- Ac₂ScVO₆ [P2₁/c], Sc self-interstitial (Scᵢ), defect formation energy minimized over growth conditions: ML-r2SCAN with HSE06 band edges (remark: further charges may be stable) formation energy with Fermi level in mid gap 3.4 eV
- CuPN₂ [I-42d], Zn on the Cu site (ZnCu): ML-DD-RSH-CAM (remark: further charges may be stable) transition level above valence band (+1/0) 4.1 eV
- 1L SnSe₂ contacted by TiSe₂: ML-r2SCAN+rVV10 unrelaxed work of separation 0.2 J/m²
- interface of In₀.₂₅Ga₀.₇₅As₀.₄₃₇₅P₀.₅₆₂₅ with Ga₀.₂₅Al₀.₇₅As, coherently strained to (001)-oriented In₀.₂₅Ga₀.₇₅As: ML-HSE06+SOC (remark: this method failed a lab check) hole barrier from the first layer into the second 0.2 eV
- InGaN₂ (100) [wurtzite (11-20)]/MgAl₂Se₄ (0001): ML-r2SCAN+rVV10 with HSE06 band edges valence offset (film less substrate) 0.2 eV
- CuCdAs [P6₃mc]: ML-DFT (r2SCAN) bulk modulus 75 GPa
- amorphous Si₀.₈₈Ca₀.₁₂O₀.₅₁N₀.₉₁: ML-r2SCAN+rVV10 (remark: a learned potential made the glass) Young's modulus 166 GPa
- amorphous (TiO₂)₀.₅(SnO₂)₀.₃₃₃(Al₂O₃)₀.₁₁₁(BaO)₀.₀₅₆: ML-r2SCAN+rVV10 (remark: a learned potential made the glass) formation energy -2.8 eV/atom